Surrogate-model predictions

surrogate r2SCAN+rVV10 gives cubic ZrO2 (111)/orthorhombic Y3TaO7 (110) a W_sep of 3.27 J m-2. surrogate r2SCAN+rVV10 predicts that tetragonal TiAl (101)/rhombohedral InF3 (01-12) (remark: this method failed a lab check: work of separation) has a W_sep of 2.02 J m-2. surrogate r2SCAN+rVV10 gives Pnnm Pd2B(110) on I4/m Hf5Te4(110) a W_sep of 1.65 J m-2. surrogate r2SCAN+rVV10 predicts that trigonal MgBe2N2 (0001)/cubic KCl (110) has a W_sep of 0.29 J m-2. surrogate r2SCAN+rVV10 predicts that trigonal Pd3P2S8 (0001)/trigonal Sm2O2S (0001) has a W_sep of 0.26 J m-2. surrogate r2SCAN+rVV10 gives P-3m1 Ho2O2Se(0001) on P-6c2 BaTiSi3O9(0001) a W_sep of 1.39 J m-2. surrogate r2SCAN+rVV10 predicts that fcc Cu (110)/orthorhombic PdSe2 (001) (remark: this method failed a lab check: work of separation) has a W_sep of 1.41 J m-2. surrogate r2SCAN+rVV10 gives face-centered cubic Ag (111)/spinel ZnCr2O4 (111) (remark: this method failed a lab check: work of separation) a W_sep of 1.05 J m-2. surrogate r2SCAN+rVV10 predicts that trigonal GeO2 (10-10)/tetragonal SrCu2O2 (100) has a W_sep of 1.53 J m-2. surrogate r2SCAN+rVV10 gives hexagonal AuSn (0001)/hexagonal Mg (10-11) a W_sep of 2.36 J m-2. surrogate r2SCAN+rVV10 predicts that the Sr-ended SrMoO3 (001)–Ce (111) interface (remark: this method has passed no lab check, and failed one on pairs that react) has a W_sep of 1.78 J m-2. surrogate r2SCAN+rVV10 predicts that P4/nmm BiOI(001) on C2/c LiTa3O8(110) has a W_sep of 0.14 J m-2. surrogate r2SCAN+rVV10 gives orthorhombic Pd7Se4 (010)/trigonal CaZn2P2 (0001) (remark: this method failed a lab check: work of separation) a W_sep of 1.53 J m-2. surrogate r2SCAN+rVV10 predicts that P-3m1 PtS2(0001) on I4/mmm Cs2HgO2(001) has a W_sep of 0.27 J m-2. surrogate r2SCAN+rVV10 predicts that CsCl-type TbZn (100)/hexagonal MoN (10-10) has a W_sep of 3.72 J m-2. surrogate r2SCAN+rVV10 gives Ni(111) on TaN(110) (rock salt structure) (remark: this method has passed no lab check, and failed one on pairs that react) a W_sep of 3.95 J m-2.